Machine-learning estimates, not calculations

{"compound": "fcc Co(111) on a NaNO3(0001) substrate", "method": "ML-predicted r2SCAN+rVV10", "remark": "this method failed a lab check: work of separation", "work of separation [J m⁻²]": 1.49}
{"compound": "Ir(110) on an YP(100) substrate", "method": "ML-predicted r2SCAN+rVV10", "work of separation [J m⁻²]": 3.78}